Calculated results with some random noise added

Calculations on an Al atom occupying a Hf lattice site adjacent to Cu in an interstitial position in m-hafnium oxide with approximate DFT-HSE06 yield a pair binding energy (positive means attraction) for (Al_Hf–Cu_i)′′ from Al_Hf′ + Cu_i′ of 0.56 eV.
Calculations on a Hf atom occupying a Ga lattice site adjacent to a Mg atom occupying a Ga lattice site in monoclinic gallium oxide with approximate DFT-HSE06 yield a pair binding energy (positive means attraction) for (Hf_Ga–Mg_Ga)^{×} from Hf_Ga^{•} + Mg_Ga′ of 0.37 eV.
Calculations on a S atom occupying a C lattice site adjacent to the C self-interstitial in 4H-silicon carbide with approximate DFT-HSE06 (remark: S_C–C_i(+3) is lower with its parts further apart; the host may rearrange around S_C–C_i(+3)) yield a pair binding energy (positive means attraction) for (S_C–C_i)^{•••} from S_C^{••} + C_i^{•} of -1.17 eV.
Calculations on a C atom occupying an O lattice site adjacent to a Cl atom occupying an O lattice site in monoclinic zirconia with approximate DFT-HSE06 (remark: a level of C_O–Cl_O may be missing) yield a pair binding energy (positive means attraction) for neutral pair from neutral constituents of 2.76 eV.
Calculations on a La atom occupying a Hf lattice site adjacent to a Sr atom occupying a Hf lattice site in HZO (Pc, monoclinic) (ordered alloy phase) with approximate DFT-HSE06 (remark: the host may rearrange around La_Hf–Sr_Hf(+2); the host may rearrange around La_Hf(+1); the host may rearrange around Sr_Hf(+1)) yield a pair binding energy (positive means attraction) for (La_Hf–Sr_Hf)^{••} from La_Hf^{•} + Sr_Hf^{•} of 0.31 eV.
Calculations on a Sn atom occupying a Ga lattice site adjacent to a missing Ga atom in wurtzite gallium nitride (P63mc, hexagonal) with approximate DFT-HSE06 yield a pair binding energy (positive means attraction) for (Sn_Ga–V_Ga)^{•} from Sn_Ga^{•} + V_Ga^{×} of -0.08 eV.
With approximate DFT-HSE06, we obtain for substitutional Pt adjacent to F in an interstitial position in diamond cubic silicon a pair binding energy (positive means attraction) for neutral pair from neutral constituents of 1.3 eV.
With approximate DFT-HSE06, we obtain for a Hf atom occupying an Al lattice site adjacent to a missing O atom in theta-alumina a pair binding energy (positive means attraction) for (Hf_Al–V_O)^{×} from Hf_Al^{×} + V_O^{×} of 1.51 eV.
Calculations on C on O's site next to S on O's site in alpha-quartz SiO2 (P3221) with approximate DFT-HSE06 (remark: C_O–S_O(-1) has rearranged away from the named sites) yield a pair binding energy (positive means attraction) for (C_O–S_O)′ from C_O′ + S_O^{×} of 0.93 eV.